Q: What does ML-r²SCAN+rVV10 with HSE06 band edges give for Ge2ON2(110)/AgCu2PS4(110)?
A: The hole barrier from Ge2ON2 into AgCu2PS4 is -1.72 eV.

Task: estimate the ML-r²SCAN+rVV10 with HSE06 band edges result for GaSb(110)/rhombohedral LaAlO3(0001).
Answer: hole barrier from GaSb into LaAlO3 3.96 eV